{"formula": "gold", "sg": "Fm-3m", "case": "dilute As solute", "xc": "ML-DFT-r2SCAN", "heat of solution from its element [eV]": 0.94}